orthorhombic Ba4NaAuO6 [Cmcm], arsenic dopant on an oxygen site / ML-DD-RSH-CAM (remark: further charges may be stable) / charge-state transition level (0/+) referenced to the VBM: 2.38 eV
monolayer ZrSe3 on As(01-12) / ML-r2SCAN+rVV10 with HSE06 band edges (remark: this method failed a lab check) / electron barrier height: 0.41 eV
rhombohedral Sr6CdZr(BO3)6 [R-3], Cd/Sr site exchange, charge: 0 / ML-DFT-r2SCAN / formation energy of a close antisite pair: 0.86 eV
CaCo deposited on ZrO2 / ML-DFT-r2SCAN (remark: a learned potential made the glass; this method failed a lab check) / effective work function of the metal on the dielectric: 3.53 eV
rhombohedral ordered MgTe0.125Se0.375S0.5 [R-3m], lithium dopant on a magnesium site / an ML model of the study of a defect (r2SCAN, against HSE06's band edges, with one trapped carrier's self-interaction removed) (remark: further charges may be stable) / ΔE_f of the defect at midgap under optimal growth conditions for its formation: -0.27 eV
tetragonal In4As3S [I-42m] / ML-DFT-r2SCAN / estimated band-gap energy: 0.00 eV
amorphous Co82Zn18 oxide / ML-DFT-r2SCAN (remark: a learned potential made the glass) / static dielectric constant: 13.5
BaTe3(101) (P-421m)/MoTe2(0001) (P63/mmc) / ML-r2SCAN+rVV10 (remark: this method failed a lab check) / W_sep: 0.30 J m-2